Estimates for ideal, clean interfaces

crystal; theory; remark; work of separation [J/m²]
film of tetragonal NbAs (103) on rhombohedral RbSmO2 (10-14); ML-predicted r2SCAN+rVV10; this method failed a lab check: work of separation; 0.95
film of cubic ZrB12 (111) on tetragonal CoSn2 (110); ML-predicted r2SCAN+rVV10; -; 2.9
film of monoclinic ZnAs2 (100) on PbFCl-type CaHBr (001); ML-predicted r2SCAN+rVV10; -; 0.25
Fm-3m TbAs(100) on P63/mmc Sr(10-11); ML-predicted r2SCAN+rVV10; -; 1.31
film of fcc Ag (110) on tetragonal BaTe2 (112); ML-predicted r2SCAN+rVV10; this method failed a lab check: work of separation; 1.01
Pnnm NiSb2(010) on Pm-3m Sc3InN(100); ML-predicted r2SCAN+rVV10; -; 1.95
film of rhombohedral NaYS2 (0001) on cubic Tl2PtCl6 (111); ML-predicted r2SCAN+rVV10; -; 0.49
I4/mcm Ta2B(001) on I-43m Li3NbO4(100); ML-predicted r2SCAN+rVV10; this method failed a lab check: work of separation; 1.97
film of orthorhombic TiSi (110) on cubic Nb3Sn (100); ML-predicted r2SCAN+rVV10; -; 3.53
film of tetragonal SrO2 (001) on mullite-type Bi2Al4O9 (001); ML-predicted r2SCAN+rVV10; -; 0.41
film of body-centered tetragonal In (001) on rhombohedral BaTiO3 (11-20); ML-predicted r2SCAN+rVV10; this method failed a lab check: work of separation; 0.68
P-3m1 Sc2C(01-11) on R-3m Bi(0001); ML-predicted r2SCAN+rVV10; -; 0.94
film of orthorhombic TiSi (001) on rhombohedral SrNiF6 (10-10); ML-predicted r2SCAN+rVV10; this method failed a lab check: work of separation; 2.98
P63/mmc WSe2(0001) on R3c Ag3AsSe3(11-20); ML-predicted r2SCAN+rVV10; -; 0.28
film of fcc Ag (111) on α-BiNbO4 (100); ML-predicted r2SCAN+rVV10; this method failed a lab check: work of separation; 0.81
Fm-3m Al(110) on Fm-3m Pd(110); ML-predicted r2SCAN+rVV10; -; 5.9